| Compound | Symmetry | System | Theory | Remark | Result |
|---|---|---|---|---|---|
| Sc₆IrO₁₂ | R3̄ | - | ML-HSE06 | - | predicted band-gap energy 2.17 eV |
| Nd4V4Ni4O17 | I4/mmm | (001) surface | ML-RPBE | - | O adsorption energy (RPBE) 0.95 eV |
| RbCaRhCl6 | P31m | - | ML-r²SCAN+rVV10 | - | hole effective mass 12.6 m₀ |
| Ta4AlC4 | I4/m | Al and Ta on each other's sites, charge: 0 | ML-r²SCAN | - | energy required to interchange two atoms on nearby lattice sites 2.49 eV |
| Li₄Sr₂LuLaSiN₆ | Cm | - | ML-HSEsol | - | predicted band-gap energy 2.73 eV |
| Ra₃SrTi₄O₁₂ | I4mm | oxygen diffusion via vacancies, ion charge: -2, path: the easiest | ML-HSE06 on a learned potential's paths | - | E_m 0.53 eV |
| BN(110) [F4̄3m] on a Na₂S(111) [Fm3̄m] substrate | - | - | ML-r²SCAN+rVV10 with HSE06 band edges | - | valence-band offset (BN minus Na₂S) -2.81 eV |
| Tl in Cu at 400 K | - | - | ML-r²SCAN | - | segregation free energy at grain boundaries (ΔF_seg) -0.77 eV |
| AgCuAl₂S₄ | I4̄2m | - | ML-r²SCAN | - | hole effective mass 1.48 m₀ |
| Sr₃In₂O₆ | R3 | carriers: electrons | ML-HSE06 with spin-orbit coupling where it matters, over all directions | - | average electron effective mass 0.37 m₀ |
| CuAlGeS₄ | I4̄ | at 300 K | ML-r²SCAN | - | lattice contribution to thermal conductivity in the isotopically pure limit 9.7 W/(m·K) |
| ML HfS₂/Cd(0001) | - | - | ML-r²SCAN+rVV10 | - | work per unit area to rigidly separate the interface 0.52 J/m² |
| Li₃Mn₃O₈ | R3̄m | V_O⁰, O-rich | ML-r²SCAN | - | formation enthalpy 0.68 eV |
| Fe | P63/mmc | dilute Ga solute | ML-r²SCAN | - | heat of solution with respect to the pure elemental solute -0.42 eV |
| Ta₂WC₂ | Immm | - | ML-r²SCAN | - | B_0 300 GPa |
| film of Cu(100) [Fm3̄m] on As₂Te₃(001) [C2/m] | - | - | ML-r²SCAN+rVV10 with HSE06 band edges | this method failed a lab check | φ_Bn 0.12 eV |
| Na₃ReO₅ | P3₁21 | - | ML-r²SCAN | - | B_0 42.9 GPa |
| TiPbO3 | Pbam | - | ML-HSE06 | - | high-frequency relative permittivity 6.30 |
| InP₀.₅As₀.₅/Ga₀.₃₇₅In₀.₆₂₅As heterojunction on InAs₀.₂₅P₀.₇₅(110) | - | - | ML-HSE06 + SOC | this method failed a lab check | conduction-band offset (In₀.₆₂₅Ga₀.₃₇₅As minus InAs₀.₅P₀.₅) -0.19 eV |
| a-Ti₀.₇Ga₀.₃O₁.₈₅/ML MoSe₂ | - | - | ML-r²SCAN with hybrid band edges | a learned potential made the glass; this method failed a lab check | conduction-band offset (Ti₀.₇Ga₀.₃O₁.₈₅ minus MoSe₂) 0.31 eV |
| CsAgCuVTe₄ | Pna2₁ | - | ML-r²SCAN+rVV10 | - | B_0 21.4 GPa |
| Nb3Al | Pm-3n | (100) surface | ML-RPBE | - | C adsorption energy (RPBE) 0.94 eV |
| BaSn3Mg2 | P4/mmm | - | ML-r²SCAN | - | enthalpy of formation -0.34 eV/atom |
| Zn2Si5N8 | Cc | at 300 K | ML-r²SCAN | - | lattice contribution to thermal conductivity in the isotopically pure limit 26.0 W/(m·K) |